Estimates for ideal, clean interfaces

Task: estimate the ML-predicted r2SCAN+rVV10 result for the molybdenum mononitride (10−10)–gold(001) interface (remark: this method has passed no lab check, and failed one on pairs that react).
Answer: work of separation 1.81 J m⁻²

Q: What does ML-predicted r2SCAN+rVV10 give for tantalum nitride (100) [Fm-3m]/nickel antimonide (10-10) [P63/mmc]?
A: The work of separation is 1.43 J m⁻².

Task: estimate the ML-predicted r2SCAN+rVV10 result for hafnium monosilicide (001) [Pnma]/lithium chloride (100) [Fm-3m] (remark: this method failed a lab check: work of separation).
Answer: work of separation 0.79 J m⁻²

Q: What does ML-predicted r2SCAN+rVV10 give for C2/m Nb2Se(001) on P4/mmm MnGa(001)?
A: The work of separation is 2.2 J m⁻².

Task: estimate the ML-predicted r2SCAN+rVV10 result for magnesium germanium phosphide (100) [I-42d]/strontium fluoride (110) [Fm-3m].
Answer: work of separation 0.24 J m⁻²

Task: estimate the ML-predicted r2SCAN+rVV10 result for the Sc-terminated scandium diboride (11−21)–barium(110) interface (remark: this method has passed no lab check, and failed one on pairs that react).
Answer: work of separation 1.15 J m⁻²

Task: estimate the ML-predicted r2SCAN+rVV10 result for the B-terminated zirconium diboride (0001)–magnesium(0001) interface (remark: this method has passed no lab check, and failed one on pairs that react).
Answer: work of separation 4.01 J m⁻²

Q: What does ML-predicted r2SCAN+rVV10 give for Fd-3m Ge(111) on I4122 CdAs2(100)?
A: The work of separation is 1.15 J m⁻².

Q: What does ML-predicted r2SCAN+rVV10 give for hafnium ditelluride (0001) [P-3m1]/iron(110) [Im-3m]?
A: The work of separation is 1.22 J m⁻².

Task: estimate the ML-predicted r2SCAN+rVV10 result for I-42d CuBSe2(110) on R3m ZrCl2(0001).
Answer: work of separation 0.22 J m⁻²

Q: What does ML-predicted r2SCAN+rVV10 give for I4/m Nb4N5(100) on Pm-3m LaPd3(100)?
A: The work of separation is 2.32 J m⁻².

Q: What does ML-predicted r2SCAN+rVV10 give for HfMo2(111) [Fd-3m]/barium oxide (100) [Fm-3m] (remark: this method failed a lab check: work of separation)?
A: The work of separation is 1.89 J m⁻².